Surrogate-model predictions

Calculations on interstitial phosphorus (P_i) diffusion in ordered crystalline indium gallium zinc oxide (singly positive) with ML-DFT-HSE06 yield a migration barrier of 1.28 eV.
Calculations on the (N_i–In_Ge) defect complex in germanium with ML-DFT-HSE06 yield a complex binding energy (neutral defects, positive = bound) of 1.02 eV.